Estimates for ideal, clean interfaces

cubic Co2FeSi(100) grown on orthorhombic Sr3Sn2O7(100) was studied in ML-estimated r²SCAN+rVV10 (remark: this method failed a lab check: work of separation), where its work of separation equals 2 J/m².

cubic MgCu2(111) grown on rhombohedral HgIn(11-20) was studied in ML-estimated r²SCAN+rVV10, where its work of separation equals 2 J/m².

hexagonal ZrTe(10-11) grown on monoclinic HfSe3(001) was studied in ML-estimated r²SCAN+rVV10 (remark: this method failed a lab check: work of separation), where its work of separation equals 1.7 J/m².

I4/mmm NbGa3(001) on Imm2 Cu2SnTe3(101) was studied in ML-estimated r²SCAN+rVV10, where its work of separation equals 1.4 J/m².

Within ML-estimated r²SCAN+rVV10, Fm-3m Pt(111) on Pm-3m Cu3Au(100) is found to have a work of separation of 4 J/m².

Within ML-estimated r²SCAN+rVV10, Ibam Ba2ZnSb2(010) on R-3m BaTiF6(10-10) is found to have a work of separation of 0.4 J/m².

Within ML-estimated r²SCAN+rVV10, orthorhombic AlTaO4(010) grown on cubic InAs(110) is found to have a work of separation of 0.4 J/m².

monoclinic AlGa3N4(010) [wurtzite (11-20)] grown on trigonal SrSb2O6(10-12) was studied in ML-estimated r²SCAN+rVV10, where its work of separation equals 1.8 J/m².

hexagonal Tb(0001) grown on hexagonal LaGa2(0001) was studied in ML-estimated r²SCAN+rVV10, where its work of separation equals 2.8 J/m².

Within ML-estimated r²SCAN+rVV10, cubic NdCd(111) grown on hexagonal Nb5N6(0001) is found to have a work of separation of 3.3 J/m².

cubic HfRu(111) grown on cubic YbIn(111) was studied in ML-estimated r²SCAN+rVV10, where its work of separation equals 3.4 J/m².

Within ML-estimated r²SCAN+rVV10, hexagonal Ta2AlC(0001) grown on cubic Rb2Te(111) (remark: this method failed a lab check: work of separation) is found to have a work of separation of 1 J/m².

trigonal Ni2In3(10-10) grown on cubic Rb2TeCl6(100) was studied in ML-estimated r²SCAN+rVV10 (remark: this method failed a lab check: work of separation), where its work of separation equals 0.3 J/m².

trigonal Ge2As2Te5(0001) grown on monoclinic As2Te3(001) was studied in ML-estimated r²SCAN+rVV10, where its work of separation equals 0.3 J/m².

cubic TaN(100) grown on cubic Mg2Ge(110) was studied in ML-estimated r²SCAN+rVV10 (remark: this method failed a lab check: work of separation), where its work of separation equals 1.5 J/m².

tetragonal Pa(110) grown on tetragonal Pr2O2Te(103) was studied in ML-estimated r²SCAN+rVV10 (remark: this method failed a lab check: work of separation), where its work of separation equals 2.2 J/m².

Within ML-estimated r²SCAN+rVV10, Pm-3m HfRu(100) on Pm-3m SrTiO3(110) (remark: this method failed a lab check: work of separation) is found to have a work of separation of 2.8 J/m².

hexagonal Tm(0001) grown on tetragonal NbAs(103) was studied in ML-estimated r²SCAN+rVV10, where its work of separation equals 3.2 J/m².

Within ML-estimated r²SCAN+rVV10, orthorhombic ZrPtGe(001) grown on TiO2(101) (I41/amd) (remark: this method failed a lab check: work of separation) is found to have a work of separation of 1.1 J/m².

Fm-3m CoSi2(111) on I4/mmm Bi2O2Se(101) was studied in ML-estimated r²SCAN+rVV10 (remark: this method failed a lab check: work of separation), where its work of separation equals 1.3 J/m².

Within ML-estimated r²SCAN+rVV10, cubic PrB6(111) grown on orthorhombic Li2PdO2(001) (remark: this method failed a lab check: work of separation) is found to have a work of separation of 0.8 J/m².

Within ML-estimated r²SCAN+rVV10, Pm-3m PrHg(100) on Pnnm RuSb2(010) (remark: this method failed a lab check: work of separation) is found to have a work of separation of 2.4 J/m².

Within ML-estimated r²SCAN+rVV10, cubic Mo(100) grown on tetragonal NbP(001) is found to have a work of separation of 4.3 J/m².

cubic TiW(111) [bcc (111)] grown on cubic Co2MnAl(110) was studied in ML-estimated r²SCAN+rVV10, where its work of separation equals 4.2 J/m².